Estimated by a model fitted to DFT

{"formula": "SiC", "sg": "P63mc", "case": "In_Si with a neighbouring V_Si with charge -1, 4H", "xc": "ML-r2SCAN", "rate-limiting migration barrier [eV]": 4.89}